Neural-network predictions for real and hypothetical materials.

PdBi$_2$/1L ZrS$_3$ was studied in ML-r²SCAN+rVV10 with HSE06 band edges (remark: this method failed a lab check), where its n-type Schottky barrier equals 0.06 eV.
Within ML-r²SCAN+rVV10 with HSE06 band edges, the defect chalcopyrite ZnAl$_2$Te$_4$ (001)/cubic Ge (111) heterojunction is found to have a VBO (ZnAl$_2$Te$_4$ relative to Ge) of -1.08 eV.
MgBe$_4$TeSe$_4$ (Cc, monoclinic) was studied in ML-r²SCAN+rVV10 (remark: without LO-TO splitting), where its highest Γ-point phonon frequency equals 554 1/cm.
Within ML-r2SCAN, the (001) facet of NaPb$_2$IO$_6$ (P2$_1$/c, monoclinic) (from the bulk band edges) is found to have an ionisation energy of 5.58 eV.